Machine-learning estimates, not calculations

[surrogate r²SCAN] rock-salt tantalum monocarbide, Sn–vacancy pair moving on the C sublattice: migration barrier = 5.11 eV